Rough figures, taken from calculations and perturbed at random

Q: What does approximate HSE06 give for F on N's site next to S on N's site in wurtzite GaN?
A: The transition level below conduction band (+3/+1) is 1.46 eV.